These calculated values have been blurred a little, so none is exact

corundum (Al2O3), Y_Al-O_i
functional: approximate hybrid DFT (HSE06)
remark: Y_Al–O_i(-2) is lower with its parts further apart
binding energy for Y_Al^0 + O_i^2- ⇌ (Y_Al–O_i)^2- (positive means attraction): 0.72 eV